| formula | method | remark | density ρ [g cm⁻³] |
|---|---|---|---|
| a-Se₆₁S₂₅As₁₄ | ML-r²SCAN+rVV10 | a learned potential made the glass | 3.7 |